# Learned estimates of DFT results for materials that may not exist (not simulated directly)

an ML model of a dielectric-dependent hybrid+SOC gives the NaSbO<sub>3</sub>–AgTa<sub>0.25</sub>Nb<sub>0.75</sub>O<sub>3</sub> heterointerface grown on NdGaO<sub>3</sub>(001) (remark: this method failed a lab check) a valence band lineup (NaSbO<sub>3</sub> measured from AgTa<sub>0.25</sub>Nb<sub>0.75</sub>O<sub>3</sub>) of -1.8 eV. ML-r2SCAN meta-GGA predicts that amorphous SiTiON (37.6 at.% Si, 2 at.% Ti, 23 at.% O and 37.5 at.% N) (remark: a learned potential made the glass) has a DC dielectric constant of 7.4. ML-r2SCAN with HSE06 band edges gives a TiP/Si (110) Schottky contact (remark: this method failed a lab check) an electron barrier height of 0.4 eV. ML-r2SCAN+U predicts that Li<sub>3</sub>MnCr<sub>2</sub>O<sub>6</sub> [P-1] (remark: without LO-TO splitting) has a highest phonon wavenumber at q = 0 (without LO–TO splitting) of 646 cm^-1. ML-r2SCAN meta-GGA predicts that Ta<sub>5</sub>Si<sub>2</sub>Ge<sub>2</sub>Pd<sub>5</sub> [I4/mmm] has a predicted band gap E<sub>g</sub> of 0.0 eV. ML-HSE06 hybrid DFT predicts that C<sub>13</sub>H<sub>9</sub>BrO [P-1] has an optical dielectric constant of 3.2. ML-r2SCAN meta-GGA gives Tm<sub>2</sub>O<sub>2</sub>(CN<sub>2</sub>) [P-3m1] (for T = 300 K) an isotopically pure κ<sub>ph</sub> of 9 W/mK. ML-HSE06 hybrid DFT predicts that Ba<sub>4</sub>SiAs<sub>4</sub> [P4<sub>2</sub>/nmc] has a predicted band gap E<sub>g</sub> of 0.9 eV. ML-r2SCAN+rVV10 with HSE06 band edges predicts that a film of P6<sub>3</sub>/mmc InSe (0001) on P2<sub>1</sub>3 OsSi (110) has a valence band lineup (InSe measured from OsSi) of -0.6 eV. ML-r2SCAN+rVV10 predicts that amorphous Cd43Ba39Bi18 oxide (remark: a learned potential made the glass) has a per-atom formation energy of -1.9 eV atom⁻¹. ML-r2SCAN+rVV10 predicts that amorphous BAlON (27.3 at.% B, 16.1 at.% Al, 39.6 at.% O and 17 at.% N) (remark: a learned potential made the glass) has a tensile modulus of 102 GPa. ML-r2SCAN meta-GGA predicts that the (010) CrHfSbO<sub>6</sub> surface [Pnc2] has a F adsorption energy (r2SCAN) of -0.5 eV. ML-r2SCAN meta-GGA predicts that the (121) Li<sub>2</sub>Zn<sub>4</sub>O<sub>5</sub> surface [Pnnm] has an ionization energy of 5.3 eV. ML-r2SCAN+rVV10 predicts that Y2ScS4Br [Pm-3m] has an E<sub>f</sub> of -2.2 eV atom⁻¹. ML-HSE06 hybrid DFT gives CaMg2AlF8 [P-421m] a predicted band gap E<sub>g</sub> of 0.7 eV. ML-r2SCAN meta-GGA predicts that the (001) BaCaGa<sub>7</sub>Sn<sub>10</sub> surface [P4/mmm] has a work function φ of 3.8 eV.